A fitted model's guesses for possibly hypothetical materials (not first-principles results):

ML-r²SCAN gives the Sr9Ca2Ge3As2O21 (10-12) surface (space group #164) a specific surface energy of 0.9 J m-2.

ML-r2SCAN with HSE06 band edges gives the Vac_{O} defect in AgMn(SeO4)2 (space group #12) (in the growth environment that most promotes this defect) (remark: further charges may be stable) a defect formation energy at mid-gap of 0.7 eV.

ML-r²SCAN predicts that HfSi2 on GaN(0001) has an interfacial energy of 0.3 J m-2.

ML-r2SCAN+rVV10 with HSE06 band edges predicts that an Au (001)/TiO2-terminated SrTiO3 (001) stack has a Schottky barrier height for electrons of 0.7 eV.

ML-r2SCAN+rVV10 predicts that melt-quenched amorphous Te0.81S0.19 (remark: a learned potential made the glass) has a volumetric mass density of 5.3 g/cm³.

ML-r2SCAN+rVV10 with HSE06 band edges predicts that the W (100)–1L MoS2 interface (remark: this method failed a lab check) has a Schottky barrier height for electrons of 0.8 eV.

ML-r2SCAN+rVV10 with HSE06 band edges gives BaSe (100) deposited on CuGaS2 (110) a hole barrier from the film into the substrate of -0.4 eV.

ML-r2SCAN with HSE06 band edges predicts that an AuIn2/4H-SiC (000-1) Schottky junction (remark: this method failed a lab check) has a Schottky barrier height for electrons of 2.3 eV.

an ML model of a learned potential gives amorphous Si55Y45 oxide a volumetric mass density of 3.7 g/cm³.

ML-r²SCAN predicts that the HfTa2Nb6Mo (10-17) surface (space group #166) has a work function φ of 4.2 eV.

ML-r2SCAN+rVV10 gives SrAg2TeS4 (space group #74) a plasma energy ħω_p of 0.8 eV.

ML-r²SCAN predicts that CaYTi3ZnN2 (space group #129) has a formation energy per atom of -1.1 eV per atom.

ML-r²SCAN predicts that the GaRuO4 (10-1) surface (space group #14) (from the bulk band edges) has a valence band maximum below the vacuum level of 7.1 eV.

ML-r²SCAN predicts that the Rb3GeTe3 (110) surface (space group #12) has a specific surface energy of 0.2 J m-2.

ML-r²SCAN gives Na3Cd4 (space group #6) an average linear thermal expansivity at T = 300 K of 31 ×10⁻⁶ K⁻¹.

ML-r2SCAN+rVV10 predicts that melt-quenched amorphous Zr0.34Ga0.29La0.25Al0.12O1.67 (remark: a learned potential made the glass) has a formation energy per atom of -3.2 eV per atom.

ML-r²SCAN gives Ho8MnFe7Co8Si16 (space group #129) a resistivity ρ at 300 K of 59 μΩ-cm.

ML-HSE gives the (103) surface of Ba4Hf3Se10 (space group I4/mmm) (from the bulk band edges) a valence band maximum below the vacuum level of 5.3 eV.

ML-r²SCAN gives the Ta2MoFe6 (10-10) surface (space group #194) a specific surface energy of 2.8 J m-2.

ML-r²SCAN gives Cs2Rb2P2O7 (space group #12) an electron band mass of 0.5 mₑ.

ML-r2SCAN+U gives PbFeF4 (space group #140) an effective mass (holes) of 26 mₑ.

ML-r²SCAN predicts that the neutral Vac_{Sb} defect in Sr3Sn4Sb (space group #140) (Sb-rich conditions) has a formation enthalpy of 1.5 eV.

ML-HSE predicts that the Bi_{In} defect in CsInBi2Sb2 (space group #62) (remark: further charges may be stable) has a transition level ε(0/1+) measured from the VBM of 0.2 eV.

ML-r²SCAN predicts that amorphous Y72Ti20Zn8 oxide (remark: a learned potential made the glass) has a static k value of 20.

ML-r2SCAN+rVV10 with HSE06 band edges predicts that Ni(111) on SiC(10−10) (4H structure) has a Schottky barrier height for electrons of 1.8 eV.

ML-r2SCAN+rVV10 predicts that Al3In4GaCu8Te16 (space group I-4) has a formation energy per atom of -0.3 eV per atom.

ML-r2SCAN+D3 gives melt-quenched amorphous As0.23Te0.77 (remark: a learned potential made the glass) a predicted band gap excluding tail states of 0.9 eV.

ML-HSE gives the N_{As} defect in monoclinic zinc diarsenide (remark: further charges may be stable) a transition level ε(0/1+) measured from the VBM of 0.0 eV.

ML-r²SCAN gives the MgGa5O8 (100) surface (space group #216) a specific surface energy of 0.7 J m-2.

ML-HSE gives the Eu2ZrNi2O7 (110) surface (space group #139) (from the bulk band edges) a valence band maximum below the vacuum level of 6.3 eV.

ML-r2SCAN and r2SCAN+rVV10 gives Sr5Ca3Se8 (space group #166) an ε(0) of 11.

ML-r²SCAN gives La6CBi (space group #148) a formation energy per atom of -0.3 eV per atom.